Properties predicted by machine learning for materials that may not exist:

ML-r²SCAN gives TaZn2AgNa2O6 (No. 12) a m_e* of 0.5 m₀.

ML-r2SCAN+rVV10 gives TmCsGeS4 (No. 89) a bulk modulus B of 31 GPa.

ML-r²SCAN predicts that Zn13Cu7RhNi7Ge4 (No. 99) has an electrical resistivity at 300 K of 13 micro-ohm cm.

ML-r2SCAN+rVV10 with HSE06 band edges predicts that interstitial Cu in AgCdInSe3 (Cm) (in the growth that favours it most) (remark: further charges may be stable) has a midgap formation energy of 0.8 eV.

ML-r2SCAN+rVV10 with HSE06 band edges predicts that 1L-HfS2 supported on Ti(0001) (remark: this method failed a lab check) has a φ_Bn of 0.6 eV.

ML-HSE06 on a learned potential's paths gives Ba vacancy diffusion in V2Ba2O7 (No. 2) (ion charge: 2, path: the easiest) a migration barrier of 1.2 eV.

ML-r2SCAN+rVV10 with HSE06 band edges predicts that Pnma Ir2Si(010) on Cmce Bi2TeO6(010) (remark: this method failed a lab check) has a φ_Bn of 0.4 eV.

ML-HSE06 + spin-orbit coupling gives In0.375Ga0.625As0.4375Sb0.5625/In0.5Al0.5As0.5625Sb0.4375 on InAs(110) (remark: this method failed a lab check) a valence band lineup (first layer measured from the second layer) of 0.3 eV.